These calculated values have been blurred a little, so none is exact

At the approximate HSE06 level, the first-neighbour pair formed by Al on the Ti sublattice and Mg occupying one Ti site in anatase (TiO2) (remark: the host may rearrange around Al_Ti–Mg_Ti(0)) shows a E_B (neutral) of 1.89 eV. At the approximate HSE06 level, S on O's site next to Sc on Hf's site in monoclinic HfO2 (remark: a level of S_O–Sc_Hf may be missing) shows an energy of the +1/-1 transition below the conduction band bottom of 3.23 eV. At the approximate HSE06 level, a complex of a Ge atom occupying an Al site and substitutional Ti on the Al sublattice in wurtzite AlN shows a E(+2/+1) − E_VBM of 3.14 eV. At the approximate HSE06 level, the Li_Ga-N_O pair in β-Ga2O3 shows a binding energy associated with Li_Ga(-2) + N_O(-1) → Li_Ga–N_O(-3) of -1.51 eV. At the approximate HSE06 level, a nearest-neighbor pair of a missing Zr atom and Ge at a Zr site in monoclinic ZrO2 (P21/c) (remark: Ge_Zr–v_Zr(-4) may not be converged; v_Zr can rearrange into a lower defect) shows a binding energy of the pair in charge state -4 of 0.48 eV. According to approximate HSE06, Al in place of one Mg atom next to Li in place of one Mg atom in rock-salt MgO has an energy lowering upon pairing, Al_Mg(+1) + Li_Mg(-1) → Al_Mg–Li_Mg(0) of 0.28 eV. According to approximate HSE06, Li on Zn's site next to Zn on Ga's site in InGaZnO4 (P2/m) (an ordered alloy) has a +1/0 charge-state transition energy above the VBM of 0.57 eV. At the approximate HSE06 level, the Ge_C–V_C complex in charge state -2 in diamond shows a migration barrier (in all three dimensions) of 8.14 eV.